Surrogate-model predictions

1. monoclinic HfO2, interstitial Bi atoms in charge state +1: ML-predicted HSE06 activation energy for migration 2.13 eV
2. 4H-SiC, complex of fluorine on the carbon site and substitutional selenium on the carbon sublattice: ML-HSE06 complex binding energy with E_F at the conduction band's bottom 1.68 eV